Surrogate-model predictions

When MAX-phase V2GaC (0001) on a hexagonal Nb5N6 (0001) substrate is calculated with ML-predicted r²SCAN+rVV10, the interfacial work of separation is 2.19 J m-2.
We ran ML-predicted r²SCAN+rVV10 on the ZnGa2O4 (001)–Ni (001) interface (remark: this method failed a lab check: a work of adhesion's change between two substrates) and found that its interfacial work of separation is 1.73 J m-2.
We ran ML-predicted r²SCAN+rVV10 on the ZnO (11−20)–TiN (001) interface (remark: this method failed a lab check: a work of adhesion's change between two substrates) and found that its interfacial work of separation is 1.12 J m-2.
When rhombohedral MgCO3 (10-14) on a tetragonal AgYTe2 (100) substrate is calculated with ML-predicted r²SCAN+rVV10, the interfacial work of separation is 0.25 J m-2.